formula & symmetry & system & functional & unrelaxed formation energy [eV] \\
\hline
RaTiO3 & Amm2 & neutral O vacancy, O-rich & ML-r2SCAN & 6.5 \\